Surrogate-model predictions

W(110)/MgWO4(−111) interface by ML-r2SCAN+rVV10 (remark: this method failed a lab check: a work of adhesion's change between two substrates) => ideal work of separation 1.86 J m⁻²
Pm-3m HoTl(111) on top of P4/nmm CuMnAs(001) by ML-r2SCAN+rVV10 => ideal work of separation 2.65 J m⁻²
P42/mnm MoO2(100) on P42/nmc ZrO2(001) by ML-r2SCAN+rVV10 (remark: this method failed a lab check: work of separation) => ideal work of separation 0.59 J m⁻²
P3121 BaZnO2(01-12) on top of Fddd SrN6(001) by ML-r2SCAN+rVV10 => ideal work of separation 0.71 J m⁻²